Machine-learning estimates, not calculations

## CuAlSe₂(110) [I-42d]/SrHfO₃(001) [Pnma]
surrogate r²SCAN+rVV10 results
work of separation (WoS): 1.6 J/m²

## Zr₂InN(0001) [P6₃/mmc]/RbN₃(112) [I4/mcm]
surrogate r²SCAN+rVV10 results
remark: this method failed a lab check: work of separation
work of separation (WoS): 0.8 J/m²

## TiAlN₂(001) [P4/mmm] [rock salt (100)]/Sr₃As₄(110) [Fdd2]
surrogate r²SCAN+rVV10 results
remark: this method failed a lab check: work of separation
work of separation (WoS): 1 J/m²

## Rh(111) on Mo-ended Mo2B(001) (CuAl2 structure)
surrogate r²SCAN+rVV10 results
remark: this method has passed no lab check, and failed one on pairs that react
interfacial cleavage energy: 5.8 J/m²

## Pm-3m Pd3Sn(100) on Pa-3 CuS2(100)
surrogate r²SCAN+rVV10 results
work of separation (WoS): 1.9 J/m²

## P63/mmc Er(10-10) on Pmn21 WTe2(001)
surrogate r²SCAN+rVV10 results
work of separation (WoS): 1.6 J/m²

## Ti(0001) coating on MgO(110)
surrogate r²SCAN+rVV10 results
remark: this method failed a lab check: a work of adhesion's change between two substrates
interfacial cleavage energy: 2.8 J/m²

## Ta(100) [Im-3m]/Cu₂ZnSiTe₄(001) [I-42m]
surrogate r²SCAN+rVV10 results
remark: this method failed a lab check: work of separation
work of separation (WoS): 2.2 J/m²

## MoTe₂(001) [P2₁/m]/Y₂SiO₅(10-1) [C2/c]
surrogate r²SCAN+rVV10 results
remark: this method failed a lab check: work of separation
work of separation (WoS): 0.3 J/m²

## ZnTe(110) [F-43m]/BaZrO₃(110) [Pm-3m]
surrogate r²SCAN+rVV10 results
work of separation (WoS): 1.1 J/m²

## Fm-3m Ag(100) on F-43m CuI(100)
surrogate r²SCAN+rVV10 results
remark: this method failed a lab check: work of separation
work of separation (WoS): 0.8 J/m²

## AlB₂(0001) [P6/mmm]/CaTiO₃(010) [Pnma]
surrogate r²SCAN+rVV10 results
remark: this method failed a lab check: work of separation
work of separation (WoS): 1.4 J/m²

## Al(100) [Fm-3m]/CoSi₂(111) [Fm-3m]
surrogate r²SCAN+rVV10 results
work of separation (WoS): 2.3 J/m²

## TmAu(100) [Pm-3m]/InGaN₂(010) [Pmc2₁] [wurtzite (10-10)]
surrogate r²SCAN+rVV10 results
remark: this method failed a lab check: work of separation
work of separation (WoS): 3.2 J/m²

## BAs(110) [F-43m]/Co₃O₄(110) [Fd-3m]
surrogate r²SCAN+rVV10 results
work of separation (WoS): 2 J/m²

## HfO₂(10-1) [P2₁/c]/RbHoSe₂(10-11) [R-3m]
surrogate r²SCAN+rVV10 results
work of separation (WoS): 0.9 J/m²

## Al(100) [Fm-3m]/NaYS₂(10-14) [R-3m]
surrogate r²SCAN+rVV10 results
remark: this method failed a lab check: work of separation
work of separation (WoS): 0.6 J/m²

## TbMg(100) [Pm-3m]/ThIr₅(10-10) [P6/mmm]
surrogate r²SCAN+rVV10 results
work of separation (WoS): 4.1 J/m²

## NiS(10-11) [R3m]/MoO₂(10-1) [P2₁/c]
surrogate r²SCAN+rVV10 results
work of separation (WoS): 1.5 J/m²

## Na(110) coating on CaCO₃(10−14)
surrogate r²SCAN+rVV10 results
remark: this method failed a lab check: a work of adhesion's change between two substrates
interfacial cleavage energy: 0.4 J/m²

## LaMg₂(111) [Fd-3m]/YPt₂(110) [Fd-3m]
surrogate r²SCAN+rVV10 results
work of separation (WoS): 3.1 J/m²

## TiSb₂(110) [I4/mcm]/MoB₂(10-11) [R-3m]
surrogate r²SCAN+rVV10 results
work of separation (WoS): 3 J/m²

## I-42m Ag2ZnSnS4(001) on F-43m LiZnP(110)
surrogate r²SCAN+rVV10 results
work of separation (WoS): 0.8 J/m²

## Hf₅Si₃(10-10) [P6₃/mcm]/Pt₂Si(112) [I4/mmm]
surrogate r²SCAN+rVV10 results
work of separation (WoS): 4.1 J/m²